Machine-learning estimates, not calculations

ML-estimated r²SCAN+rVV10 run on Cmce Ga(001) on I4/mmm MoSi₂(001) finished: work of separation (WoS) = 1.78 J/m²
ML-estimated r²SCAN+rVV10 run on P-3m1 Ni2In3(10-10) on I-42d ZnGeAs2(110) (remark: this method failed a lab check: work of separation) finished: work of separation (WoS) = 1.63 J/m²
ML-estimated r²SCAN+rVV10 run on P6₃/mmc V₂GaC(0001) on Pm3̄m HoHg(110) finished: work of separation (WoS) = 3.18 J/m²
ML-estimated r²SCAN+rVV10 run on P42/mnm Ti2N(210) on Fm-3m TaN(100) finished: work of separation (WoS) = 3.75 J/m²
ML-estimated r²SCAN+rVV10 run on Cmcm InI(001) on P6₃/mmc MoTe₂(0001) finished: work of separation (WoS) = 0.29 J/m²
ML-estimated r²SCAN+rVV10 run on interface between Au(001) and YSi(111) (remark: this method has passed no lab check, and failed one on pairs that react) finished: interfacial cleavage energy = 2.5 J/m²
ML-estimated r²SCAN+rVV10 run on Cmcm CaAg(010) on I4/mmm Ba₂ZnN₂(101) (remark: this method failed a lab check: work of separation) finished: work of separation (WoS) = 0.99 J/m²
ML-estimated r²SCAN+rVV10 run on Pm3̄m ErMg(100) on F4̄3m Li₂AgSb(110) (remark: this method failed a lab check: work of separation) finished: work of separation (WoS) = 1.81 J/m²